Values estimated by a neural network for real and hypothetical materials (not simulated directly)

crystal & symmetry & system & functional & remark & result \\
\hline
TiTaN3 & R-3 & Ti vacancy & ML-r2SCAN with HSE06 band edges & further charges may be stable & acceptor ionization energy (0/-1) 1.18 eV \\
Mg$_{6}$TiO$_{8}$ & Fm-3m, #225 & Ti self-interstitial (Ti$_{\mathrm{i}}$), in the growth regime where the defect forms most readily & ML-r2SCAN with HSE06 band edges & further charges may be stable & formation energy for E$_{F}$ in the middle of the band gap -2.45 eV \\
Ti$_{2}$Ga/cadmium selenide (10-10) Schottky contact & - & - & ML-r2SCAN with HSE06 band edges & this method failed a lab check & Φ$_{Bn}$ -0.24 eV \\
orthorhombic platinum monogermanide (001)/tetragonal tin dioxide (101) & - & - & ML-r2SCAN+rVV10 & this method failed a lab check & work of interfacial separation 1.58 J/m2 \\
Sr$_{2}$Ga$_{2}$Sn & Immm, #71 & - & ML-r²SCAN & - & K$_{0}$ 40.5 GPa \\
ZrMoGa3 & P-1 & (010) surface & ML-r²SCAN & - & surface energy γ 1.49 J/m2 \\
In0.3125Ga0.6875P0.875Sb0.125/Ge on AlAs0.25P0.75(110) & - & - & ML-HSE06+SOC & this method failed a lab check & band offset VBM(In$_{0.3125}$Ga$_{0.6875}$P$_{0.875}$Sb$_{0.125}$) − VBM(Ge) -0.67 eV \\
bilayer CaHI & - & - & ML-r2SCAN+rVV10 & this method failed a lab check & interlayer separation energy 0.229 J/m2 \\
cuprite cuprous oxide (110)/rhombohedral In$_{5}$Cl$_{9}$(10-11) & - & - & ML-r2SCAN+rVV10 & this method failed a lab check & work of interfacial separation 0.78 J/m2 \\
lanthanum scandate (010)–cobalt aluminide (110) interface & - & - & ML-r2SCAN+rVV10 & this method failed a lab check & work of separation (WoS) 1.44 J/m2 \\
Ag$_{10}$IrPd$_{5}$Pt$_{2}$ & Cmmm, #65 & - & ML-r²SCAN & - & estimated band gap 0.00 eV \\
Mg$_{2}$Si$_{2}$As$_{3}$P & P-1, #2 & - & ML-r²SCAN & - & ε$_{∞}$ (r2SCAN) 8.5 \\
Mg & I-43m, #217 & Si at infinite dilution & ML-r²SCAN & - & solution enthalpy referenced to the pure solute element 0.09 eV \\
Y$_{6}$MnCo$_{2}$Rh$_{9}$ & R-3m, #166 & - & ML-r²SCAN & - & K$_{0}$ 141 GPa \\
amorphous S33Te67 & - & - & ML-r2SCAN+rVV10 & a learned potential made the glass & elastic modulus 17.7 GPa \\
Ca$_{3}$Ge$_{2}$O$_{7}$ & Ima2, #46 & - & ML-DD-r2SCANH & - & estimated band gap 5.75 eV \\
silica with a crystalline Tc$_{3}$Al overlayer & - & - & ML-r²SCAN & a learned potential made the glass & unrelaxed interfacial separation energy per unit area 1.05 J/m2 \\
Ce$_{3}$NbO$_{6}$ & Cmc2$_{1}$, #36 & - & ML-HSE06 & - & optical permittivity ε$_{opt}$ 5.62 \\
Cd in Ta at 450 K & - & - & ML-r²SCAN & - & Gibbs energy of GB segregation -0.43 eV \\
Ca3Mn2O7 & I4/mmm & (001) surface, from the bulk band edges & ML-r2SCAN+U & - & ionization potential 4.55 eV \\
tin monosulfide monolayer/nickel disilicide (110) & - & - & ML-r2SCAN+rVV10 & - & unrelaxed separation energy per unit area 0.62 J/m2 \\
Y$_{2}$NbO$_{5}$ & R-3m, #166 & - & ML-r²SCAN & - & K$_{0}$ 166 GPa \\
Na$_{2}$Rh$_{2}$SnO$_{6}$ & C2/m, #12 & (20-1) surface plane & ML-r2SCAN+U & - & surface energy γ 1.11 J/m2 \\
Cs$_{2}$TlVF$_{6}$ & R-3m, #166 & at T = 300 K & ML-r2SCAN+U & - & monoisotopic lattice thermal conductivity 0.69 W/m-K \\